Rough figures, taken from calculations and perturbed at random

| Crystal | Symmetry | System | Theory | Remark | Result |
|---|---|---|---|---|---|
| HfZrO4 | Pc, #7 | Ta-La pair (TaHf–LaHf), alloy in an ordered configuration | approximate HSE06 | the host may rearrange around La_Hf–Ta_Hf(+2); the host may rearrange around La_Hf(+2) | pair binding energy for Fermi level at the host's own trapped hole's level (positive means attraction) 0.2 eV |
| wurtzite AlN | P63mc | B on Al's site next to C on N's site | approximate HSE06 | - | pair binding energy for E_F at midgap (positive means attraction) 0.67 eV |
| monoclinic ZrO2 | P21/c | F on O's site next to N on O's site | approximate HSE06 | - | pair binding energy for E_F at midgap (positive means attraction) 0.29 eV |
| corundum (Al2O3) | - | N-Hf pair (NO–HfAl) | approximate HSE06 | - | pair binding energy for Hf(Al)⁺ + N(O)⁻ -> (Hf(Al)-N(O))⁰ (positive means attraction) 0.8 eV |
| β-Ga2O3 | - | Zn-Ge pair (ZnGa–GeGa) | approximate HSE06 | - | pair binding energy for E_F at midgap (positive means attraction) 0.42 eV |
| monoclinic HfO2 | - | vacancy-Ba pair (VO–BaHf) | approximate HSE06 | - | pair binding energy for Ba(Hf)²⁻ + V(O)²⁺ -> (Ba(Hf)-V(O))⁰ (positive means attraction) 3.01 eV |
| diamond-cubic Ge | Fd-3m, #227 | Sb-S pair (SbGe–SGe) | approximate HSE06 | - | pair binding energy for neutral pair from neutral constituents (positive means attraction) 0.87 eV |
| α-quartz SiO2 | P3221, #154 | Mg-Hf pair (MgSi–HfSi) | approximate HSE06 | the host may rearrange around Hf_Si–Mg_Si(0); the host may rearrange around Mg_Si(0) | pair binding energy for neutral pair from neutral constituents (positive means attraction) 2.25 eV |
| 4H-SiC | P63mc | N on C's site next to O on C's site | approximate HSE06 | - | pair binding energy for N(C)⁺ + O(C)⁰ -> (N(C)-O(C))⁺ (positive means attraction) 0.46 eV |
| diamond cubic Si | Fd-3m, #227 | In-Au pair (InSi–AuSi) | approximate HSE06 | - | pair binding energy for E_F at the CBM (positive means attraction) 0.66 eV |
| wurtzite ZnO | P63mc, #186 | Li-Ag pair (Li(i)–Ag(Zn)) | approximate HSE06 | - | pair binding energy for neutral pair from neutral constituents (positive means attraction) 2.14 eV |
| wurtzite GaN | P63mc | F on N's site next to Ge on Ga's site | approximate HSE06 | - | pair binding energy for neutral pair from neutral constituents (positive means attraction) 0.79 eV |
| zinc-blende SiGe | - | P-As pair (PGe–AsSi), alloy in an ordered configuration | approximate HSE06 | As_Si–P_Ge can rearrange into a lower defect | pair binding energy for E_F at the CBM (positive means attraction) 0.13 eV |
| diamond (C) | - | vacancy-O pair (VC–OC) | approximate HSE06 | - | pair binding energy for O(C)⁰ + V(C)⁻ -> (O(C)-V(C))⁻ (positive means attraction) 4.67 eV |